Surrogate-model predictions

According to ML-estimated DFT-HSE06, K on Ga's site next to interstitial Mn in zinc-blende GaSb (F-43m) has an Eb (EF at the CBM, > 0 is attractive) of 0.47 eV.

According to surrogate DFT-HSE06, Ca on Al's site next to interstitial O in wurtzite AlN (P63mc) has an Eb ((Ca_{Al}–O_{i}) (q = 0) formed from Ca_{Al} (q = 0) + O_{i} (q = 0), > 0 is attractive) of 0.99 eV.

At the ML-estimated DFT-HSE06 level, Nb on Y's site next to Zn on Y's site in cubic Y2O3 (Ia-3) (remark: shallow levels aren't counted) shows an ε(2+/+) − Ev of 0.63 eV.

At the estimated DFT-HSE06 level, a N interstitial complexed with Li replacing Ga in wurtzite gallium nitride shows an Eb ((Li_{Ga}–N_{i}) (q = +1) formed from Li_{Ga} (q = 0) + N_{i} (q = +1), > 0 is attractive) of 3.47 eV.